Learned estimates of DFT results for materials that may not exist (not first-principles results):

Ce$_3$TaO$_8$ (#166) by ML-r2SCAN+U => ρ·λ 112 ×10⁻¹⁶ Ω m²
NaSnSbBr$_6$ (#102) by ML-r2SCAN+rVV10 shifted to the HSE06 gap => direct optical absorption onset E$_{onset}$ at 1 μm⁻¹ 2.4 eV
Ca$_2$SrTe$_3$ (#164) by ML-r2SCAN+rVV10 => phonon free energy at 600 K -210 meV/atom
Cs$_3$RbCd$_2$Sn$_2$ (#6) by ML-r2SCAN shifted to the HSE06 gap => estimated blueshift of the absorption onset from the bandgap 0.28 eV
MgMnBiS4 (C2/c) by ML-DFT-r2SCAN => net spin moment 0.08 μB per atom
Ba$_3$Y$_3$Mg$_2$O$_2$ (#166) by ML-r2SCAN+rVV10 => E$_{coh}$ per atom 4.2 eV per atom
Zr$_2$Ni$_5$BiRh$_8$ (#51) by ML-DFT-r2SCAN => bulk modulus 204 GPa
amorphous Ge54Sb25Se21 by ML-r2SCAN+rVV10 (remark: a learned potential made the glass) => CN_avg 3